ML-r2SCAN+rVV10 gives amorphous Ge35P6Te21Se38 (remark: a learned potential made the glass) a mass density of 4.65 g/cm^3.
ML-HSE06+SOC predicts that Al0.75Ga0.25As/In0.5625Ga0.4375P on Ge(110) (remark: this method failed a lab check) has a conduction band lineup (In0.5625Ga0.4375P measured from Al0.75Ga0.25As) of -0.11 eV.